Estimated by a model fitted to DFT

Crystal  Theory  Remark  W_sep [J m⁻²]
NbN(101̄0) (P6̄m2) on LiCoO₂(0001) (R3̄m)  ML-r²SCAN+rVV10  this method failed a lab check: work of separation  1.1
Sm₂O₂Te(103) (I4/mmm) on Ag₂ZnSnS₄(110) (I4̄2m)  ML-r²SCAN+rVV10  -  0.7
CoSi(110) (P2₁3) on Lu(101̄1) (P6₃/mmc)  ML-r²SCAN+rVV10  -  3.9
MoN(101̄0) (P6₃mc) on Rh₂P(100) (Fm3̄m)  ML-r²SCAN+rVV10  -  4.6
Be(0001) on V-ended SrVO3(001) (cubic perovskite structure)  ML-r²SCAN+rVV10  this method has passed no lab check, and failed one on pairs that react  1.6
CsICl₂(101̄1) (R3̄m) on Th₂N₂Te(103) (I4/mmm)  ML-r²SCAN+rVV10  -  1.4
TaN(101̄0) (P6̄m2) on HfSe₃(001) (P2₁/m)  ML-r²SCAN+rVV10  this method failed a lab check: work of separation  0.3
Ibam SiS2(100) on P63/mmc BaNiO3(10-10)  ML-r²SCAN+rVV10  -  0.2
Pt₂B(101̄0) (P6₃/mmc) on PbS(100) (Fm3̄m)  ML-r²SCAN+rVV10  this method failed a lab check: work of separation  1.2
CaMg₂N₂(0001) (P3̄m1) on GeTe(100) (Fm3̄m)  ML-r²SCAN+rVV10  -  0.9
V₃Sn(100) (Pm3̄n) on Al₄C₃(0001) (R3̄m)  ML-r²SCAN+rVV10  this method failed a lab check: work of separation  1.9
TbZn(100) (Pm3̄m) on MgB₉N(101̄1) (R3̄m)  ML-r²SCAN+rVV10  this method failed a lab check: work of separation  3.5
BaNb₇O₉(001) (P4/mmm) on Au(110) (Fm3̄m)  ML-r²SCAN+rVV10  -  1.4
Pm-3m NbO(100) on P4/mmm FePt(001)  ML-r²SCAN+rVV10  -  4.7
V₂C(010) (Pbcn) on TiSi₂(001) (Cmcm)  ML-r²SCAN+rVV10  -  3.7
TiAl(110) (P4/mmm) on ScGe₂(010) (Cmcm)  ML-r²SCAN+rVV10  -  3.8
TlCl(110) (Pm3̄m) on SiS₂(010) (Ibam)  ML-r²SCAN+rVV10  -  0.2
SrMoO₄(001) (I4₁/a) on BaSb₂O₆(101̄2) (P3̄1m)  ML-r²SCAN+rVV10  -  1.1
Nb₃Se₄(101̄0) (P6₃/m) on AlGaAs₂(112) (P4̄m2) [zincblende (110)]  ML-r²SCAN+rVV10  this method failed a lab check: work of separation  1
Co₂FeAl(110) (Fm3̄m) on LaRh(010) (Cmcm)  ML-r²SCAN+rVV10  -  2.6
Ni₃C(011̄2) (R3̄c) on W₅Si₃(110) (I4/mcm)  ML-r²SCAN+rVV10  -  4.8
YH₂(111) (Fm3̄m) on LaPt₂(111) (Fd3̄m)  ML-r²SCAN+rVV10  -  1.9
Rb₂O(111) (Fm3̄m) on Ge₄As₂Te₇(0001) (R3̄m)  ML-r²SCAN+rVV10  -  0.3
Pm-3m ZrIr3(110) on Pna21 CdP2(100)  ML-r²SCAN+rVV10  this method failed a lab check: work of separation  3